Machine-learning estimates, not calculations

{"compound": "I-42d CuInS2(110) on F-43m CdTe(110)", "method": "ML-estimated r2SCAN+rVV10", "W_sep [J m-2]": 0.37}
{"compound": "C2/m Hf2Te(001) on R-3m RbLuSe2(10-14)", "method": "ML-estimated r2SCAN+rVV10", "remark": "this method failed a lab check: work of separation", "W_sep [J m-2]": 0.52}